# Learned estimates of DFT results for known or invented materials

We ran ML-r2SCAN+rVV10 with HSE06 band edges on a hexagonal WN(0001)/tetragonal HgCdTe2(001) [zincblende (100)] Schottky contact (remark: this method failed a lab check) and found that its electron barrier is -0.33 eV.
We ran ML-r2SCAN+rVV10 with HSE06 band edges on an orthorhombic ZrGe2(010)/rock-salt CdO(100) Schottky contact (remark: this method failed a lab check) and found that its electron barrier is -1.07 eV.
When Pm-3m RuAl(110) on Fm-3m LaN(100) is calculated with ML-r2SCAN+rVV10 with HSE06 band edges (remark: this method failed a lab check), the electron barrier is -0.36 eV.
We ran ML-r2SCAN+rVV10 with HSE06 band edges on R-3m B13C2(0001) on Pmc21 TmAlN2(010) [wurtzite (10-10)] (remark: this method failed a lab check; 4f levels left out) and found that its electron barrier is 1.57 eV.
When a bcc Nb(110)/tetragonal TeO2(101) Schottky contact, lattice match 2 is calculated with ML-r2SCAN+rVV10 with HSE06 band edges (remark: this method failed a lab check), the electron barrier is 1.48 eV.
We ran ML-r2SCAN+rVV10 with HSE06 band edges on a WC-type ZrTe(10-11)/tetragonal ZnP2(001) Schottky contact (remark: this method failed a lab check) and found that its electron barrier is 0.75 eV.
When a L10 MnPt(001)/tetragonal Zr3GeO8(101) Schottky contact is calculated with ML-r2SCAN+rVV10 with HSE06 band edges (remark: this method failed a lab check), the electron barrier is 1.53 eV.
We ran ML-r2SCAN+rVV10 with HSE06 band edges on a hexagonal La10Si8O3(10-10)/tetragonal KInTe2(100) Schottky contact (remark: this method failed a lab check) and found that its electron barrier is 0.03 eV.
When a hexagonal Hf(10-11)/cubic SrS(100) Schottky contact is calculated with ML-r2SCAN+rVV10 with HSE06 band edges (remark: this method failed a lab check), the electron barrier is 0.19 eV.
We ran ML-r2SCAN+rVV10 with HSE06 band edges on a tetragonal TiAl(001)/tetragonal AgGaSe2(103) Schottky contact, lattice match 2 (remark: this method failed a lab check) and found that its electron barrier is 0.26 eV.
When a tetragonal W5Si3(110)/tetragonal TiSe2(100) Schottky contact is calculated with ML-r2SCAN+rVV10 with HSE06 band edges (remark: this method failed a lab check), the electron barrier is 0.29 eV.
When a cubic TiN(100)/pyrochlore Gd2Ti2O7(110) Schottky contact is calculated with ML-r2SCAN+rVV10 with HSE06 band edges (remark: this method failed a lab check; 4f levels left out), the electron barrier is 0.47 eV.
We ran ML-r2SCAN+rVV10 with HSE06 band edges on a rutile IrO2(100)/orthorhombic ScAlO3(100) Schottky contact (remark: this method failed a lab check) and found that its electron barrier is 3.50 eV.
We ran ML-r2SCAN+rVV10 with HSE06 band edges on a cubic ScS(100)/cubic LaAlO3(110) Schottky contact (remark: this method failed a lab check) and found that its electron barrier is 0.31 eV.
When an orthorhombic V3B4(001)/hexagonal WS2(0001) Schottky contact is calculated with ML-r2SCAN+rVV10 with HSE06 band edges (remark: this method failed a lab check), the electron barrier is 0.57 eV.
We ran ML-r2SCAN+rVV10 with HSE06 band edges on a body-centered tetragonal In(101)/α-B6O(10-11) Schottky contact (remark: this method failed a lab check) and found that its electron barrier is 1.52 eV.